Crystal, Symmetry, Functional, Plasma frequency [eV]
orthorhombic WCrP2, Pmc21, ML-r2SCAN meta-GGA, 1.82
cubic HoNi4Cd, F-43m, ML-r2SCAN meta-GGA, 3.53
tetragonal Ca2Pd4Ge3P, P-4m2, ML-r2SCAN meta-GGA, 4.71
Mn6Zn6Ga2Pt5Au5, C2/m, ML-r2SCAN meta-GGA, 4.28
tetragonal YCuBN, P4/nmm, ML-r2SCAN meta-GGA, 4.97
Ba4PbBi2HfO12, R-3, ML-r2SCAN meta-GGA, 2.16
tetragonal MnPa3, P42/mnm, ML-r2SCAN meta-GGA, 2.79
monoclinic TaUGe4, C2/m, ML-r2SCAN meta-GGA, 3.74